Task: estimate the ML-DFT (r2SCAN) result for MgTi5Pt6 (space group Immm).
Answer: plasma frequency 3.24 eV

Q: What does ML-HSE06 + SOC give for the InxGa1−xP (x = 0.75)/ZnS1−xSex (x = 0.75) heterojunction, coherently strained to (001)-oriented GaAs (remark: this method failed a lab check)?
A: The electron barrier from the first layer into the second is 0.24 eV.